Surrogate-model predictions for possibly hypothetical materials.

ML-RPBE run on Mg2Ge (Pnma), (100) surface finished: N adsorption energy (RPBE) = 0.4 eV
ML-HSE06 + spin-orbit coupling run on In0.9375Ga0.0625As/InAs0.25P0.75 heterojunction on InP(001) (remark: this method failed a lab check) finished: valence band discontinuity ΔE_v (positive if higher in In0.9375Ga0.0625As) = 0.4 eV
ML-r²SCAN+rVV10 with HSE06 band edges run on Ge(100)/ZnTiO3(0001) stack finished: valence band discontinuity ΔE_v (positive if higher in Ge) = 3.6 eV
ML-r²SCAN+rVV10 with HSE06 band edges run on F-43m CdS(110) on Fd-3m Si(110) finished: valence band discontinuity ΔE_v (positive if higher in CdS) = -1.6 eV
ML-r²SCAN run on Ni2In on AlP(001) finished: specific interface energy γ_i = 0.3 J/m²
ML-r²SCAN+rVV10 run on WMoS2Se2 (P-3m1) finished: CBM effective mass = 0.5 mₑ
ML-r²SCAN+rVV10 run on cubic CdSe(110)/Ti2AlN(0001) interface (remark: this method failed a lab check) finished: work of interfacial separation = 2.8 J/m²
ML-r²SCAN run on PtCuAu4 (C2/m) finished: plasma frequency ω_p = 6.9 eV
ML-r²SCAN run on Cs2RuH8 (cesium ruthenium hydride) (#15), at 300 K finished: isotopically pure lattice thermal conductivity = 1.0 W/(m·K)
ML-r²SCAN run on Y3ZrIr9W (P4/mmm) finished: predicted band gap = 0.0 eV
ML-r²SCAN with HSE06 band edges run on Si2(CN2)N2 (#41), O substituting for N (O_N) (remark: further charges may be stable) finished: ε(-/0) − E_v = 3.8 eV
ML-r²SCAN run on Y2Mn2O3S2 (#139) finished: average linear thermal expansion coefficient at 300 K = 14 ppm/K